Surrogate-model predictions

Q: What does ML-estimated r2SCAN+rVV10 give for I4/mmm Ca4As2O(101) on Fm-3m CaF2(111)?
A: The work of separation (WoS) is 0.7 J/m^2.

Q: What does ML-estimated r2SCAN+rVV10 give for Ir(111) on top of SrVO3(110) (cubic perovskite structure) (remark: this method has passed no lab check, and failed one on pairs that react)?
A: The interfacial cleavage energy is 1.3 J/m^2.

Q: What does ML-estimated r2SCAN+rVV10 give for monoclinic Ni5Ge3(110)/Ruddlesden-Popper Ca3Ti2O7(110) (remark: this method failed a lab check: work of separation)?
A: The work of separation (WoS) is 1.2 J/m^2.

Task: estimate the ML-estimated r2SCAN+rVV10 result for hexagonal HfB2(0001)/hexagonal NaO(0001) (remark: this method failed a lab check: work of separation).
Answer: work of separation (WoS) 3 J/m^2

Task: estimate the ML-estimated r2SCAN+rVV10 result for perovskite LaRhO3(001)/fluorite-type HgF2(110).
Answer: work of separation (WoS) 2.6 J/m^2

Task: estimate the ML-estimated r2SCAN+rVV10 result for Cmcm InPO4(011) on Pbcn Rh2O3(100).
Answer: work of separation (WoS) 1.5 J/m^2

Q: What does ML-estimated r2SCAN+rVV10 give for mullite-type Bi2Al4O9(001)/tetragonal AlInP2(001) [zincblende (100)]?
A: The work of separation (WoS) is 1 J/m^2.

Task: estimate the ML-estimated r2SCAN+rVV10 result for Fm-3m TbTe(100) on Fd-3m LaMg2(110).
Answer: work of separation (WoS) 1.2 J/m^2

Q: What does ML-estimated r2SCAN+rVV10 give for tetragonal FePt(100)/cubic Ge(110) (remark: this method failed a lab check: work of separation)?
A: The work of separation (WoS) is 2.8 J/m^2.

Q: What does ML-estimated r2SCAN+rVV10 give for Na(110) on top of W-terminated W2B(001) (CuAl2 structure) (remark: this method has passed no lab check, and failed one on pairs that react)?
A: The interfacial cleavage energy is 1.6 J/m^2.

Task: estimate the ML-estimated r2SCAN+rVV10 result for bcc Nb(110)/tetragonal Sr2TiO4(001) (remark: this method failed a lab check: work of separation).
Answer: work of separation (WoS) 1.6 J/m^2

Q: What does ML-estimated r2SCAN+rVV10 give for P-3m1 Sc2C(0001) on P63/mmc Ru2B3(10-12)?
A: The work of separation (WoS) is 3.9 J/m^2.

Q: What does ML-estimated r2SCAN+rVV10 give for Ccce AuSn4(010) on Pm-3m CuAu3(100)?
A: The work of separation (WoS) is 1.9 J/m^2.

Q: What does ML-estimated r2SCAN+rVV10 give for P63/mmc Be(0001) on P4/nmm SmSF(001) (remark: this method failed a lab check: work of separation)?
A: The work of separation (WoS) is 1.1 J/m^2.

Q: What does ML-estimated r2SCAN+rVV10 give for L21 Co2FeAl(110)/tetragonal CuGaSe2(103) (remark: this method failed a lab check: work of separation)?
A: The work of separation (WoS) is 1.8 J/m^2.

Task: estimate the ML-estimated r2SCAN+rVV10 result for P-4m2 HgCdTe2(112) [zincblende (110)] on F-43m ZnS(110).
Answer: work of separation (WoS) 0.3 J/m^2

Task: estimate the ML-estimated r2SCAN+rVV10 result for P63/mmc Pt2B(0001) on Pbca HfO2(001) (remark: this method failed a lab check: work of separation).
Answer: work of separation (WoS) 1.2 J/m^2

Task: estimate the ML-estimated r2SCAN+rVV10 result for fcc Cu(111)/MoSi2-type TaNi2(112).
Answer: work of separation (WoS) 3.5 J/m^2

Task: estimate the ML-estimated r2SCAN+rVV10 result for I-4 Zr3Te(110) on Fm-3m Rb2S(110) (remark: this method failed a lab check: work of separation).
Answer: work of separation (WoS) 1.1 J/m^2

Task: estimate the ML-estimated r2SCAN+rVV10 result for orthorhombic Pd2B(010)/tetragonal Hf2Si(001).
Answer: work of separation (WoS) 4.2 J/m^2

Q: What does ML-estimated r2SCAN+rVV10 give for I4/mcm CuAl2(110) on Fm-3m Rb2O(111) (remark: this method failed a lab check: work of separation)?
A: The work of separation (WoS) is 1.4 J/m^2.

Task: estimate the ML-estimated r2SCAN+rVV10 result for cubic RhSi(110)/tetragonal Zr2Ni(110).
Answer: work of separation (WoS) 4.2 J/m^2

Task: estimate the ML-estimated r2SCAN+rVV10 result for orthorhombic ZrSi(001)/hexagonal Pr(0001).
Answer: work of separation (WoS) 2.5 J/m^2

Q: What does ML-estimated r2SCAN+rVV10 give for hexagonal Ti(10-10)/oP10-CrB4(101)?
A: The work of separation (WoS) is 4.9 J/m^2.

Task: estimate the ML-estimated r2SCAN+rVV10 result for hexagonal Dy(0001)/fluorite-type PtIn2(110).
Answer: work of separation (WoS) 2.7 J/m^2

Q: What does ML-estimated r2SCAN+rVV10 give for rutile RuO2(110)/hexagonal Mg(10-10)?
A: The work of separation (WoS) is 3.3 J/m^2.

Q: What does ML-estimated r2SCAN+rVV10 give for rhombohedral PdCoO2(0001)/tetragonal ZnSnAs2(110) (remark: this method failed a lab check: work of separation)?
A: The work of separation (WoS) is 3.1 J/m^2.

Q: What does ML-estimated r2SCAN+rVV10 give for fcc Pb(100)/ε-Cu15Si4(100)?
A: The work of separation (WoS) is 1.7 J/m^2.

Task: estimate the ML-estimated r2SCAN+rVV10 result for bcc Ta(110)/orthorhombic Co2Si(100).
Answer: work of separation (WoS) 5.4 J/m^2

Q: What does ML-estimated r2SCAN+rVV10 give for orthorhombic V2MoO8(010)/cubic Rb2SnCl6(111)?
A: The work of separation (WoS) is 0.3 J/m^2.

Q: What does ML-estimated r2SCAN+rVV10 give for La(111) on top of Si3N4(10−10) (β-silicon nitride structure) (remark: this method failed its lab check)?
A: The interfacial cleavage energy is 2.6 J/m^2.

Task: estimate the ML-estimated r2SCAN+rVV10 result for cubic SrTiO3(100)/perovskite CaSnO3(100).
Answer: work of separation (WoS) 1.4 J/m^2